Compound & Space group & Theory & Remark & Result \\
\hline
Co1 Ga5 Pr1 & P4/mmm & ML-DFT-r2SCAN & - & unscreened plasma frequency 4.6 eV \\
amorphous La41Si41Y18 oxide & - & ML-DFT-HSE06 & a learned potential made the glass & estimated E$_{gap}$ (incl. tail states) 5.6 eV \\